Ti₃Au/InGaP₂(001) contact
functional: ML-r2SCAN meta-GGA
interfacial energy: -0.56 J m⁻²

(001) BiCaSe₂F surface in No. 129, from the bulk band edges
functional: ML-HSE06 hybrid DFT
ionization energy: 5.57 eV

In₀.₁₂₅Ga₀.₈₇₅As₀.₆₈₇₅P₀.₃₁₂₅/AlₓGa₁₋ₓAs (x = 0.3125) heterojunction on Ge(110)
functional: ML-HSE06 + SOC
remark: this method failed a lab check
Ec(Al₀.₃₁₂₅Ga₀.₆₈₇₅As) - Ec(In₀.₁₂₅Ga₀.₈₇₅As₀.₆₈₇₅P₀.₃₁₂₅): 0.22 eV

IrRe/HfO₂
functional: ML-r2SCAN meta-GGA
remark: a learned potential made the glass
unrelaxed W_sep: 2.30 J m⁻²

CH6N2OS in P21/c
functional: ML-r2SCAN meta-GGA
formation energy per atom: -0.45 eV per atom

Ga₅Si in No. 12
functional: ML-r2SCAN meta-GGA
ħω_p: 9.49 eV

(110) Sr₂Hf₃SbAu₂O₁₁ surface in No. 35
functional: ML-r2SCAN+rVV10
electron work function: 4.36 eV

glassy 33.3Y₂O₃–66.7HfO₂ (mol%)
functional: ML-r2SCAN+rVV10
remark: a learned potential made the glass
modulus of elasticity: 130 GPa

Sc₃Au/HfSiO₄
functional: ML-r2SCAN meta-GGA
remark: a learned potential made the glass; this method failed a lab check
effective workfunction Φ_eff: 3.73 eV

Al₂NiC₂ in No. 164, aluminum-on-carbon antisite defect, in the growth that favours it most
functional: ML-r2SCAN with HSE06 band edges
remark: further charges may be stable
defect formation enthalpy with the Fermi energy at midgap: 5.18 eV

La3CoInS7 in R-3m
functional: ML-r2SCAN meta-GGA
hole effective mass: 3.8 mₑ

CdBe₅Se₃S₃ in No. 42
functional: ML-r2SCAN meta-GGA
estimated band gap: 3.13 eV

(110) CO₂ surface in No. 122
functional: ML-r2SCAN+rVV10
ionization energy: 9.25 eV

Sr₂Sb₂O₇ in No. 74, strontium-on-antimony antisite defect, in the growth that favours it most
functional: ML-r2SCAN with HSE06 band edges
remark: further charges may be stable
defect formation enthalpy with the Fermi energy at midgap: 5.14 eV

amorphous Ti82Te9Bi9 oxide
functional: ML-r2SCAN+rVV10
remark: a learned potential made the glass
modulus of elasticity: 103 GPa

Te₃Mo₂WO₁₈ in No. 2
functional: ML-r2SCAN meta-GGA
r2SCAN electronic dielectric constant: 5.16